Estimates, from a fitted model

For each compound: ML-estimated work function [electron volts]; ML-estimated highest phonon frequency [cm-1]; ML-estimated melting point T_m [K]; ML-estimated atomic volume [Å³]; ML-estimated Debye temperature [kelvin]
Al$_{9}$Pt$_{10}$ intermetallic: 4.7 340 1800 14.47 333
VFe$_{0.9}$Sb$_{0.6}$As$_{0.4}$: 4.3 320 1500 15.17 336
Eu$_{2}$Sn$_{17}$ intermetallic [P6$_{3}$/mmc, hexagonal]: 4.0 150 680 27.1 172
LuTe$_{2}$ (lutetium telluride): 4.8 150 1600 28.3 197
Zn$_{0.9}$Si$_{0.1}$ (zinc silicide): 4.3 280 730 15.13 310
TbFe4As12: 4.8 330 1400 16.67 415
PrSc$_{3}$ intermetallic [Pm-3m, cubic]: 3.2 210 1400 27.0 258
Ta3Te4: 4.4 220 1700 25.7 192
Pt$_{3}$Si$_{2}$ (platinum silicide): 5.1 420 1500 14.87 276
CoAs$_{4}$PdS$_{12}$: 5.4 460 740 21.8 235
CsPt$_{2}$S$_{3}$ (cesium platinum sulfide): 4.0 380 1200 25.7 146
MnBi4AsIr2O15: 5.5 810 1200 13.02 294
Sn$_{0.8}$Mg$_{0.2}$ intermetallic: 4.2 170 590 25.8 193
C$_{0.985}$Ga$_{0.015}$: 4.9 1400 2200 6.69 1613
TlBi$_{0.52}$Sb$_{0.48}$Te$_{2}$: 4.8 110 890 33.3 158
KSnBr$_{3}$ (potassium tin bromide): 4.4 160 570 34.0 136